Formula & Symmetry & Case & Theory & Remark & Result \\
\hline
amorphous Ge66Ga34 oxide & - & - & ML-r2SCAN+rVV10 & a learned potential made the glass & formation energy E$_f$ -1.78 eV/atom \\
Hf & P6$_3$/mmc & dilute Ti solute & ML-DFT-r2SCAN & - & enthalpy of solution from the pure element 0.21 eV \\
As$_2$S$_3$(010) covered by Rb$_2$SnCl$_6$(111) & - & - & ML-r2SCAN+rVV10 & this method failed a lab check & work of separation W$_{sep}$ 0.25 J/m² \\
SrV$_4$O$_9$ & P4/n & (1 0 0) surface plane, from the bulk band edges & ML-DFT-HSE06 & - & ionization energy 7.96 eV \\
RbNiPO4 & Pnma & - & ML-DFT-r2SCAN & without LO-TO splitting & top zone-centre optical mode 1145 cm-1 \\
Ga$_{0.0625}$In$_{0.9375}$As–InP$_{0.25}$As$_{0.75}$ heterointerface, coherently strained to (001)-oriented InAs & - & - & ML-HSE06 + spin-orbit coupling & this method failed a lab check & valence-band offset (In$_{0.9375}$Ga$_{0.0625}$As minus InAs$_{0.75}$P$_{0.25}$) 0.07 eV \\
MoIr3 on GaN(0001) & - & - & ML-DFT-r2SCAN & - & interfacial energy γ 1.73 J/m² \\
Ti$_5$Si$_3$(0001) covered by RuO$_2$(100) & - & - & ML-r2SCAN+rVV10 & this method failed a lab check & work of separation W$_{sep}$ 5.87 J/m² \\
Ca2ScAl3O8 & P31m & - & ML-TASK & - & predicted electronic band gap 5.88 eV \\
hexagonal La(0001)/HfSiO$_4$(110) interface & - & - & ML-r2SCAN+rVV10 with HSE06 band edges & this method failed a lab check & n-type Schottky barrier 1.74 eV \\
a-Te$_{0.54}$Si$_{0.46}$O$_{x}$ & - & - & ML-DFT-r2SCAN & a learned potential made the glass & low-frequency dielectric constant 11.1 \\
FeGaO$_2$S & P4mm & - & ML-DFT-HSE06 & - & predicted electronic band gap 2.37 eV \\
TiN(001) on YVO$_4$(100) (zircon type) & - & - & ML-r2SCAN+rVV10 & this method failed a lab check & work of separation W$_{sep}$ 0.93 J/m² \\
RaCoF$_6$ & Cm & - & ML-DFT-r2SCAN & without LO-TO splitting & top zone-centre optical mode 638 cm-1 \\
amorphous Ge4Se62Ta34 & - & - & ML-r2SCAN+rVV10 & a learned potential made the glass & Young's modulus E 45.6 GPa \\
a-Y$_{0.67}$Hf$_{0.26}$Zr$_{0.07}$O$_{0.5}$N$_{0.78}$ & - & - & ML-DFT-r2SCAN & a learned potential made the glass & low-frequency dielectric constant 22.4 \\
La$_{0.5}$Bi$_{0.5}$Al$_{0.5}$Sc$_{0.5}$O$_3$–Sr$_{0.5}$Pb$_{0.5}$Sn$_{0.5}$Ti$_{0.5}$O$_3$ heterointerface, coherently strained to (001)-oriented SrTiO$_3$ & - & - & an ML model of a dielectric-dependent hybrid + spin-orbit coupling & this method failed a lab check & valence-band offset (La$_{0.5}$Bi$_{0.5}$Al$_{0.5}$Sc$_{0.5}$O$_3$ minus Sr$_{0.5}$Pb$_{0.5}$Sn$_{0.5}$Ti$_{0.5}$O$_3$) -0.15 eV \\
Cu$_3$Zn$_5$ & Cmmm & - & ML-DFT-r2SCAN & without LO-TO splitting & top zone-centre optical mode 231 cm-1 \\
SnHgCl$_4$ & Pbcn & - & ML-DFT-r2SCAN & - & directionally averaged lattice thermal conductivity κ$_l$ at 300 K for a monoisotopic composition (Peierls–Boltzmann equation, r2SCAN) 0.41 W/(m K) \\
In$_2$Si$_2$GeSb & Cccm & (0 1 1) surface plane & ML-DFT-r2SCAN & - & workfunction 4.47 eV \\
K$_3$LaBi$_2$O$_6$ & P$\bar{3}$m1 & (0001) surface plane, from the bulk band edges & ML-r2SCAN+U & - & ionization energy 3.65 eV \\
C$_2$RuO$_6$ & Pnnm & - & ML-r2SCAN+U & - & shear modulus 34.1 GPa \\
MnAl$_3$F$_{10}$ & P2/c & - & ML-r2SCAN+U & - & predicted electronic band gap 2.20 eV \\
Mo & Im$\bar{3}$m & dilute Co solute & ML-DFT-r2SCAN & - & enthalpy of solution from the pure element 0.89 eV \\
Ba$_3$In$_4$Bi$_4$ & Immm & (1 2 1) surface plane & ML-r2SCAN+rVV10 & - & workfunction 3.50 eV \\
Lu$_2$Ni$_2$O$_5$ & Pna2$_1$ & - & ML-r2SCAN, quasi-harmonic to first order & - & r²SCAN orientation-averaged coefficient of linear thermal expansion at 300 K 6.4 10⁻⁶/K \\
ThMo6Se2S6 & R-3 & - & ML-rev-vdW-DF2 & - & predicted electronic band gap 0.74 eV \\
β-Ga$_{1.5}$Sc$_{0.5}$O$_3$–β-AlGaO$_3$ heterointerface, coherently strained to (001)-oriented β-Ga$_2$O$_3$ & - & - & an ML model of a dielectric-dependent hybrid + spin-orbit coupling & this method failed a lab check & conduction-band offset (β-AlGaO$_3$ minus β-Sc$_{0.5}$Ga$_{1.5}$O$_3$) 0.45 eV \\
LiGa$_2$TeRhS$_3$ & C2/c & $\mathrm{V_{Li}}$ & ML-r2SCAN with HSE06 band edges & further charges may be stable & transition level ε(1+/0) measured from the VBM 0.09 eV \\
BaCaMn2O5 & P4/mmm & neutral Ba vacancy, Ba-rich & ML-r2SCAN+U & - & energy of formation 7.68 eV \\
Na$_3$SbSe$_4$ & Pnma & (0 1 0) surface plane & ML-r2SCAN+rVV10 & - & ionization energy 5.04 eV \\
ZrAu2Pd & Pmmn & - & ML-DFT-r2SCAN & - & predicted electronic band gap 0.00 eV \\